{"compound": "Cr₅Sc₆Te", "space_group": "C2/m", "method": "ML-r2SCAN+rVV10", "highest plasma frequency [eV]": 1.86}
{"compound": "Pt₆Sn₂NiFeGa₆", "space_group": "I4̄m2", "method": "ML-r²SCAN", "highest plasma frequency [eV]": 4.27}
{"compound": "ZrIr3Ag2", "space_group": "Cmce", "method": "ML-r²SCAN", "highest plasma frequency [eV]": 4.86}
{"compound": "CuIrLaSr", "space_group": "R3m", "method": "ML-r2SCAN+rVV10", "highest plasma frequency [eV]": 3.65}